Estimated by a model fitted to DFT

ML-estimated r2SCAN+rVV10 run on I41/amd YSi2(103) on P6/mmm NbB2(0001) finished: ideal work of separation = 3.92 J m⁻²
ML-estimated r2SCAN+rVV10 run on Pnma SrCO3(101) on Pna21 MgSiN2(010) finished: ideal work of separation = 1.14 J m⁻²
ML-estimated r2SCAN+rVV10 run on Fm-3m Fe3Si (111) grown on P63/mmc Cr2AlC (0001) finished: ideal work of separation = 4.89 J m⁻²
ML-estimated r2SCAN+rVV10 run on Pm-3m CuAu3 (110) grown on R-3m KTbS2 (10-14) (remark: this method failed a lab check: work of separation) finished: ideal work of separation = 1.24 J m⁻²
ML-estimated r2SCAN+rVV10 run on P-62m Pd2Si (10-10) grown on Cmc21 K2Se3 (010) (remark: this method failed a lab check: work of separation) finished: ideal work of separation = 1.56 J m⁻²
ML-estimated r2SCAN+rVV10 run on P63/mmc AuSn(0001) on R-3m Sr2NBr(0001) (remark: this method failed a lab check: work of separation) finished: ideal work of separation = 0.44 J m⁻²
ML-estimated r2SCAN+rVV10 run on P213 RhSi(111) on R-3m Sb2Te3(0001) (remark: this method failed a lab check: work of separation) finished: ideal work of separation = 1.3 J m⁻²
ML-estimated r2SCAN+rVV10 run on I4/mmm In (110) grown on Pm-3m LuPd (110) finished: ideal work of separation = 1.94 J m⁻²
ML-estimated r2SCAN+rVV10 run on Fm-3m K2S(111) on F-43m InAs(100) finished: ideal work of separation = 0.54 J m⁻²
ML-estimated r2SCAN+rVV10 run on Pm-3n Cr3Si (111) grown on P-3m1 ZrTe2 (0001) finished: ideal work of separation = 1.61 J m⁻²
ML-estimated r2SCAN+rVV10 run on Pm-3m PrHg (110) grown on Pm-3m NdCd (110) finished: ideal work of separation = 2.13 J m⁻²
ML-estimated r2SCAN+rVV10 run on I41/amd Sn (110) grown on Fm-3m NaCl (100) (remark: this method failed a lab check: work of separation) finished: ideal work of separation = 0.24 J m⁻²
ML-estimated r2SCAN+rVV10 run on P63/mmc AuSn(0001) on P-62m TaN(11-20) finished: ideal work of separation = 1.16 J m⁻²
ML-estimated r2SCAN+rVV10 run on Fm-3m Al (110) grown on P6/mmm YGa2 (11-20) finished: ideal work of separation = 1.84 J m⁻²
ML-estimated r2SCAN+rVV10 run on P63/mmc Ta3AlC2 (0001) grown on F-43m InSb (111)A (remark: this method failed a lab check: work of separation) finished: ideal work of separation = 2.9 J m⁻²
ML-estimated r2SCAN+rVV10 run on Fm-3m Ni (111) grown on Fm-3m Pt (100) finished: ideal work of separation = 4.42 J m⁻²
ML-estimated r2SCAN+rVV10 run on P-3m1 TiTe2(0001) on Pmmn TaNi3(100) finished: ideal work of separation = 1.72 J m⁻²
ML-estimated r2SCAN+rVV10 run on R32 Ni3S2 (10-11) grown on Fm-3m ScSb (100) finished: ideal work of separation = 1.66 J m⁻²
ML-estimated r2SCAN+rVV10 run on R-3m PdCoO2(01-12) on Fm-3m CaF2(111) (remark: this method failed a lab check: work of separation) finished: ideal work of separation = 0.66 J m⁻²
ML-estimated r2SCAN+rVV10 run on P63mc MoN (10-10) grown on Pm-3m KMnF3 (100) (remark: this method failed a lab check: work of separation) finished: ideal work of separation = 1.79 J m⁻²
ML-estimated r2SCAN+rVV10 run on Pm-3m ErMg (110) grown on Pbcn Mo2C (010) finished: ideal work of separation = 3.73 J m⁻²
ML-estimated r2SCAN+rVV10 run on Pm-3m PbTiO3 (100) grown on P63/mmc WSe2 (0001) finished: ideal work of separation = 0.53 J m⁻²
ML-estimated r2SCAN+rVV10 run on Pm-3m Pd3Sn (111) grown on R-3 CaPtF6 (11-20) (remark: this method failed a lab check: work of separation) finished: ideal work of separation = 0.8 J m⁻²
ML-estimated r2SCAN+rVV10 run on Cmcm VB(010) on Fm-3m Au(111) finished: ideal work of separation = 3.56 J m⁻²